Predictions of a model fitted to DFT for real and hypothetical materials (not calculations)

## tetragonal Sr₃Ge₂O₇ (No. 139), O diffusion via vacancies, ion charge: -2, path: the easiest
ML-HSE06 on a learned potential's paths results
migration energy barrier: 0.73 eV

## junction between AlGaSb (Al content 87.5%) and InPSb (Sb content 50%) (substrate: InAs(001))
ML-HSE06 + SOC results
remark: this method failed a lab check
VBM of the first layer relative to the second layer: -0.03 eV

## orthorhombic NbFeO₄ (No. 59)
ML-r2SCAN results
remark: without LO-TO splitting
highest-frequency Γ mode without LO–TO splitting: 826 cm-1

## monoclinic CaB₂H₈ (No. 5), temperature: 300
ML-r2SCAN results
isotopically pure average lattice thermal conductivity at 300 K (r2SCAN, BTE): 2.07 W/m-K